Estimated by a model fitted to DFT

Formula & Symmetry & Case & Theory & Result \\
\hline
bixbyite In$_2$O$_3$ & Ia$\bar{3}$ & Ca$_\text{In}$-Sc$_\text{In}$ pair & estimated HSE06 & complex binding energy (Ca$_\text{In}$[0] + Sc$_\text{In}$[0] → (Ca$_\text{In}$–Sc$_\text{In}$)[0], energy released on pairing) 0.34 eV \\
zinc-blende GaSb & F$\bar{4}$3m & Hf$_\text{Ga}$-V$_\text{Sb}$ pair & ML-HSE06 & complex binding energy (Hf$_\text{Ga}$[+1] + V$_\text{Sb}$[−1] + e⁻ → (Hf$_\text{Ga}$–V$_\text{Sb}$)[−1], energy released on pairing) 1.01 eV \\